hexagonal Sc2FePd3S7 in #186 / ML-r²SCAN+rVV10 / phonon free energy at 200 K: 18.6 meV per atom
tetragonal ordered CdTe0.25Se0.25S0.5 in #121 / ML-r²SCAN+rVV10 / phonon free energy at 200 K: -8.1 meV per atom
Sr2Mg2GeSi in P4mm / ML-r²SCAN / phonon free energy at 200 K: 7.0 meV per atom
CaCoO2 in Pmmn / ML-r²SCAN+U / phonon free energy at 200 K: 43.7 meV per atom
tetragonal Ru4N3Cl2F8 in #129 / ML-r²SCAN+rVV10 / phonon free energy at 200 K: 49.2 meV per atom
cubic Cr3Cu in #221 / ML-r²SCAN / phonon free energy at 200 K: 20.5 meV per atom
rhombohedral Ti2B3Sb3Pt3O21 in #148 / ML-r²SCAN+U / phonon free energy at 200 K: 80.9 meV per atom
monoclinic erbium orthotantalate (ErTaO4) in #15 / ML-r²SCAN / phonon free energy at 200 K: 56.1 meV per atom
orthorhombic Sn3As6WS12O12 in #33 / ML-r²SCAN / phonon free energy at 200 K: 35.3 meV per atom
tetragonal Sr4P2O in #139 / ML-r²SCAN+rVV10 / phonon free energy at 200 K: 2.1 meV per atom
tetragonal Sr4Hf4PoGe7O28 in #75 / ML-r²SCAN / phonon free energy at 200 K: 54.3 meV per atom
cubic dicalcium stannide (Ca2Sn) in #225 / ML-r²SCAN / phonon free energy at 200 K: -5.1 meV per atom
orthorhombic Rb2NaScO3 in #67 / ML-r²SCAN / phonon free energy at 200 K: 25.2 meV per atom
Sr9Ir3Ru2O19 in I212121 / ML-r²SCAN / phonon free energy at 200 K: 40.7 meV per atom
cubic Rh2IrGa in #225 / ML-r²SCAN / phonon free energy at 200 K: 6.0 meV per atom
tetragonal MnCo4Au5 in #123 / ML-r²SCAN / phonon free energy at 200 K: -6.8 meV per atom
monoclinic AcSeBr in #14 / ML-r²SCAN+rVV10 / phonon free energy at 200 K: -21.0 meV per atom
orthorhombic K5FeO4 in #61 / ML-r²SCAN / phonon free energy at 200 K: 20.8 meV per atom
monoclinic Ca5ZnO6 in #12 / ML-r²SCAN / phonon free energy at 200 K: 41.1 meV per atom
inverse spinel nickel aluminum oxide in #91 / ML-r²SCAN+U / phonon free energy at 200 K: 80.5 meV per atom
monoclinic Hf4Zr2As6Se2S in #4 / ML-r²SCAN / phonon free energy at 200 K: 6.3 meV per atom
NaZnZrO3(OH) in P212121 / ML-r²SCAN / phonon free energy at 200 K: 80.5 meV per atom
orthorhombic lanthanum yttrium sulfide (LaYS3) in #62 / ML-r²SCAN+rVV10 / phonon free energy at 200 K: 12.5 meV per atom
monoclinic ordered La2Mo0.75W0.25O6 in #12 / ML-r²SCAN / phonon free energy at 200 K: 47.9 meV per atom